Surrogate-model predictions

[ML-DFT-r2SCAN] Y2O3 in Ia-3, Mn migration by the vacancy mechanism, bixbyite, on Y's site, paired with a vacancy of Y, charge +1: migration barrier = 2.97 eV
[ML-predicted DFT-r2SCAN] C in Fd-3m, Ag migration by the interstitial mechanism, diamond-cubic, charge 0: migration barrier = 1.92 eV
[ML-predicted DFT-r2SCAN] tetragonal zirconium(IV) oxide in P4₂/nmc, Al interstitial migration, triply positive: migration barrier = 2.17 eV
[ML-DFT-r2SCAN] In2O3 in Ia-3, N migration by the interstitial mechanism, bixbyite, charge -3: migration barrier = 2.03 eV
[ML-estimated DFT-r2SCAN] GeO2 in P3121, Nb migration by the interstitial mechanism, α-quartz, charge +3: migration barrier = 1.59 eV
[ML-DFT-HSE06] GaAs in F-43m, F migration by the vacancy mechanism, zinc-blende, on As's site, paired with a vacancy of As, charge +1: migration barrier = 2.62 eV
[estimated DFT-r2SCAN] SiC in F-43m, Zn migration by the interstitial mechanism, 3C, charge 0: migration barrier = 1.52 eV
[estimated DFT-r2SCAN] zinc-blende gallium monophosphide in F4̄3m, Pd interstitial migration, net charge 0: migration barrier = 0.48 eV
[ML-estimated DFT-r2SCAN] ordered ferroelectric Hf₀.₅Zr₀.₅O₂ in Pc, Ar interstitial migration, net charge 0: migration barrier = 1.34 eV
[estimated DFT-r2SCAN] InGaAs2 in P-4m2, W migration by the interstitial mechanism, ordered zinc-blende, charge +2: migration barrier = 0.95 eV
[estimated DFT-r2SCAN] zircon-type ZrSiO₄ in I4₁/amd, migration of the C_O–Vac_O pair, net charge 0: migration barrier = 2.58 eV
[ML-DFT-r2SCAN] zinc-blende ZnS in F4̄3m, migration of the Be_Zn–Vac_Zn pair, doubly negative: migration barrier = 1.54 eV